Crystal & Symmetry & Functional & Result \\
\hline
Tl2TcF6 & Fm-3m, no. 225 & ML-r2SCAN+rVV10 shifted to the HSE06 gap & optical absorption edge at 1 μm⁻¹ (direct transitions only) 4.50 eV \\
Mn2O3In & Pn-3m, no. 224 & ML-r²SCAN & magnetization 0.001 T \\